Values estimated by a neural network.

## TlFe₁₀Pd₈Au (space group P4/mmm)
ML-r²SCAN results
color coordinate L*: 81.3